{"compound": "Sn2FeAs2", "space_group": "#194", "method": "ML-r2SCAN meta-GGA", "reflectivity at 650 nm [%]": 60.2}
{"compound": "HfNRu2C", "space_group": "#123", "method": "ML-r2SCAN meta-GGA", "reflectivity at 650 nm [%]": 47.8}
{"compound": "Ni5Pt6Zn", "space_group": "#65", "method": "ML-r2SCAN meta-GGA", "reflectivity at 650 nm [%]": 67.2}
{"compound": "Mg2NiRh", "space_group": "Pnma", "method": "ML-r2SCAN meta-GGA", "reflectivity at 650 nm [%]": 60.9}
{"compound": "Rh3Al8Sn", "space_group": "#156", "method": "ML-r2SCAN meta-GGA", "reflectivity at 650 nm [%]": 50.4}
{"compound": "In3Mg8Zn", "space_group": "P3m1", "method": "ML-r2SCAN meta-GGA", "reflectivity at 650 nm [%]": 85.5}
{"compound": "Sc6NbTe2", "space_group": "#220", "method": "ML-r2SCAN meta-GGA", "reflectivity at 650 nm [%]": 54.8}
{"compound": "Ti2WMn", "space_group": "#123", "method": "ML-r2SCAN meta-GGA", "reflectivity at 650 nm [%]": 56.6}